At the ML-r2SCAN+rVV10 level, Sr<sub>3</sub>SiO<sub>5</sub>(110) covered by ErMg(111) (remark: this method failed a lab check) shows an ideal work of separation (W<sub>sep</sub>) of 1.6 J/m^2.
According to ML-r2SCAN, orthorhombic LaAu<sub>3</sub>In in Cmcm has an E<sub>form</sub> of -0.7 eV per atom.
At the ML-r2SCAN+rVV10 level, amorphous Ca56Mg44 oxide (remark: a learned potential made the glass) shows a Young's modulus of 85 GPa.
According to ML-r2SCAN+rVV10 with HSE06 band edges, P6/mmm CoSn(10-10) on R3m MoS2(0001) (remark: this method failed a lab check) has an n-type SBH of 0.6 eV.